Estimated by a model fitted to DFT

Compound	Functional	Remark	Work of separation [J/m²]
Fm-3m Al(111) on a C2/m Ga4GeO8(001) substrate	ML-predicted r²SCAN+rVV10	this method failed a lab check: work of separation	1.9
Im-3m W(110) on a P6_3/mmc Zr2InN(0001) substrate	ML-predicted r²SCAN+rVV10	-	5.1
Cmcm ScSi(111) on a Pnma LaAsTe(001) substrate	ML-predicted r²SCAN+rVV10	this method failed a lab check: work of separation	1.1
Rh(001) on β-gallia-structured Al2O3(100)	ML-predicted r²SCAN+rVV10	this method failed a lab check: a work of adhesion's change between two substrates	0.9
Fm-3m NbN(100) on Fm-3m KI(100)	ML-predicted r²SCAN+rVV10	this method failed a lab check: work of separation	0.4
Pnma TiSi(001) on a R-3m SrNiF6(10-10) substrate	ML-predicted r²SCAN+rVV10	this method failed a lab check: work of separation	3
P6_222 TaGe2(0001) on a P6_3/mmc BaAgP(0001) substrate	ML-predicted r²SCAN+rVV10	this method failed a lab check: work of separation	0.9
Pm-3m ZrRu(111) on a Pnma LaAsTe(001) substrate	ML-predicted r²SCAN+rVV10	this method failed a lab check: work of separation	2.2